Neither calculated nor measured, every value below is a machine-learned model's estimate of what the named method would find. Some random noise has been added.

The ML-estimated HSE06 neutral binding energy (referenced to the two isolated neutral defects, positive if pairing is favoured) for Zr on the Mo sublattice directly beside an extra Pd atom between lattice sites in bulk 2H-MoS2 is 1.8 eV.
Method: ML-estimated HSE06; property: binding energy (drop in energy from two distant neutral defects to one neutral pair); structure: a single Mo atom replacing Ti and a single Ti vacancy side by side in TiO2 (P42/mnm); value: about 2.7 eV.
Density functional theory with ML-estimated HSE06 puts the binding energy for substitutional Na on the Ga site directly beside Co at an interstitial site in GaAs (remark: all defects neutral) at about 1.9 eV.
Result for a pair of adjacent defects in CaF2 (Fm-3m) comprising an interstitial F atom and Cr at an interstitial site (remark: all defects neutral), ML-estimated HSE06 level, pair binding energy: about 6.6 eV.
Our ML-estimated HSE06 estimate of the defect-pair binding energy for Ti on the W sublattice next to one Ru atom adsorbed on the sheet in monolayer WSe2 (remark: all defects neutral) is about 2.2 eV.
Entry for the 1NN complex of Co on the Zn sublattice with N at an interstitial site in zinc-blende ZnSe (remark: all defects neutral): ML-estimated HSE06 defect-pair binding energy = 3.5 eV.
What does ML-estimated HSE06 give for the defect-pair binding energy of the Bi-on-Si substitution as a nearest neighbour of an interstitial Mn atom in 3C-SiC (remark: all defects neutral)? 0.47 eV.
The table lists the ML-estimated HSE06 binding energy (separated minus paired, all defects neutral) for S substituting for O directly beside interstitial H in ZnO as -0.08 eV.
In ML-estimated HSE06, the defect-pair binding energy (all species neutral, positive for attraction) associated with a pair of adjacent defects in ZnO comprising F at a site normally held by O and Nb occupying one Zn site is -0.3 eV.
[ML-estimated HSE06] The binding energy (energy released when two neutral defects form a neutral pair) for the O_i defect as a nearest neighbour of Mo at an interstitial site in 3C-SiC is 1.67 eV.
